ML-r²SCAN predicts that Ca₃Pt₄Ga₂ (No. 12) has a bulk over shear modulus of 2.87.
ML-r²SCAN predicts that Sr2AuZn3 (C2) has a bulk over shear modulus of 2.97.
ML-r²SCAN+rVV10 gives Ba₄Te₃ (No. 166) a bulk over shear modulus of 2.48.
ML-r²SCAN gives Sr₃CaScPd₅ (No. 123) a bulk over shear modulus of 2.50.